# Approximate values from a learned model for known or invented materials (not calculations)

When Ca6ScTiCu12Sn8B2 [P1] is calculated with ML-r²SCAN, the stiffness matrix element C33 is 124 GPa.
When C₇H₈O₃Po [#19] is calculated with ML-r2SCAN+rVV10 shifted to the HSE06 gap, the absorption threshold for vertical transitions at α = 10 μm⁻¹ is 4.09 eV.
We ran ML-r²SCAN on La₃Zn₂Fe₃Co₆Sn₃ [#12] and found that its ε″(633 nm) is 20.6.
When HfSiTe₄ [#36] is calculated with ML-r2SCAN + spin-orbit coupling, the hole-band spin splitting is 27.66 meV.
When YCd₂IrO₈ [#65] is calculated with ML-r²SCAN, the stiffness matrix element C11 is 276 GPa.
When RbGaO₂ [#33] is calculated with ML-r²SCAN, the max. longitudinal piezo coefficient e is 0.43 C/m².
We ran ML-r²SCAN on Ba₅MgAl₂O₈F₂ [#42] and found that its α_e is 3.41.
We ran ML-r²SCAN on BaSb₂Mg [#139] and found that its real part of the relative permittivity at 633 nm is 4.4.
We ran ML-r2SCAN+U on platinum(IV) oxide [#227] and found that its F_vib(200 K) is 71.2 meV atom⁻¹.
We ran ML-r²SCAN on Be2InCuSi3Se10 [P-1] and found that its bandgap (r2SCAN, SOC not included) is 1.52 eV.
We ran ML-r²SCAN on Co₄Ni₁₂Sn₂IrW₃ [#65] and found that its stiffness matrix element C13 is 170 GPa.
We ran ML-HSE06 on Hg₃Pt₂Te₅ [#166] and found that its R (below E_g) is 0.371.
When Ag₂Sc₂HfS₆ [#162] is calculated with ML-r2SCAN shifted to the HSE06 gap, the refractive index perpendicular to the c axis at 589 nm is 3.19.
When AgCo₂FeSc₈S₁₆ [#160] is calculated with ML-r²SCAN, the stiffness matrix element C13 is 55 GPa.
We ran ML-r²SCAN on SrZn₄Ir₃Rh₆ [#63] and found that its Weiss constant θ is 112 K.
When the sulfur vacancy (V_S) in Cu₂ZnSnTe₂S₂ [#5] (growth conditions most conducive to defect formation) is calculated with ML-r2SCAN with HSE06 band edges (remark: further charges may be stable), the formation energy (charge +2, Fermi level at VBM) is 1.54 eV.